SrHg(110) [Pm-3m] on top of KLaTe2(10-14) [R-3m] / ML-r²SCAN+rVV10 / interface dipole Δ -0.1 eV